Surrogate-model predictions

Within ML-r2SCAN+rVV10, PtSn(10-10) [P6_3/mmc] covered by NbAs(001) [I4_1md] is found to have an ideal work of separation (W_sep) of 3.08 J m-2.

Within ML-r2SCAN+rVV10, Amm2 BaTiO3(100) on P63/mmc MgMoN2(10-12) is found to have an ideal work of separation (W_sep) of 1.94 J m-2.

Within ML-r2SCAN+rVV10, Nb3Te(110) [Pm-3n] covered by Mo3B2(110) [P4/mbm] is found to have an ideal work of separation (W_sep) of 6.26 J m-2.

F-43m GaSb(110) on P-3m1 ZrS2(0001) was studied in ML-r2SCAN+rVV10, where its ideal work of separation (W_sep) equals 0.21 J m-2.

Cr5B3(101) [I4/mcm] covered by NdPt2(100) [Fd-3m] was studied in ML-r2SCAN+rVV10, where its ideal work of separation (W_sep) equals 4.18 J m-2.

Within ML-r2SCAN+rVV10, NaMgF3(010) [Pnma] covered by P(010) [Cmce] is found to have an ideal work of separation (W_sep) of 0.31 J m-2.

Im-3m V(110) on C2/m As2Te3(201) was studied in ML-r2SCAN+rVV10 (remark: this method failed a lab check: work of separation), where its ideal work of separation (W_sep) equals 3.12 J m-2.

Within ML-r2SCAN+rVV10, CuAu(101) on top of zircon-structured YVO4(110) (remark: this method failed a lab check: a work of adhesion's change between two substrates) is found to have a separation work of 0.61 J m-2.

Within ML-r2SCAN+rVV10, Ba3SiO5(110) [I4/mcm] covered by Cu2ZnSnS4(001) [I-4] is found to have an ideal work of separation (W_sep) of 1.5 J m-2.

Ag4SiO4(111) [P4_2/n] covered by WN(10-10) [P-6m2] was studied in ML-r2SCAN+rVV10 (remark: this method failed a lab check: work of separation), where its ideal work of separation (W_sep) equals 0.95 J m-2.

R-3c LaCuO3(11-20) on Fd-3m Si(110) was studied in ML-r2SCAN+rVV10 (remark: this method failed a lab check: work of separation), where its ideal work of separation (W_sep) equals 4.53 J m-2.

Ti3Al(10-10) [P6_3/mmc] covered by Ta(100) [Im-3m] was studied in ML-r2SCAN+rVV10, where its ideal work of separation (W_sep) equals 4.01 J m-2.